* Sc2CrZr3N6 [P2/m]: ML-r2SCAN meta-GGA formation energy -1.8 eV/atom
* ordered Rb3Ba1.5Sr0.5H4F3 [C2]: ML-r2SCAN meta-GGA formation energy -1.8 eV/atom